Values estimated by a neural network for possibly hypothetical materials (not first-principles results):

Calculations on Zn2FeWO6 in P1 with ML-r2SCAN+U and HSE06 yield an ε_inf of 4.92.

With ML-hybrid DFT (HSE06), we obtain for Ca2CoTeO6 in P-1, #2 an ε_inf of 3.76.

Calculations on strontium fluoride in Fm-3m, #225 with ML-DFT (r2SCAN) yield a high-frequency dielectric constant ε∞ (r2SCAN) of 2.16.

With ML-r2SCAN and r2SCAN+rVV10, we obtain for Lu2SeS2 in P-3m1, #164 an ε_inf of 6.13.

Calculations on CdH4Te4O4 in C2/c, #15 with ML-hybrid DFT (HSE06) yield an ε_inf of 6.41.

With ML-hybrid DFT (HSE06), we obtain for potassium gold phosphide (K5AuP2) in P6_3/mmc, #194 an ε_inf of 5.06.

Calculations on Zr3Sn3N2O7 in Cm, #8 with ML-DFT (r2SCAN) yield an ε_inf of 5.89.

Calculations on GeS4 in C2, #5 with ML-hybrid DFT (HSE06) yield an ε_inf of 4.76.